# A fitted model's guesses for known or invented materials (not calculations)

1. Sr4In2S5 [R-3m]: ML-r²SCAN shifted to the HSE06 gap c-axis refractive index at 589 nm 2.6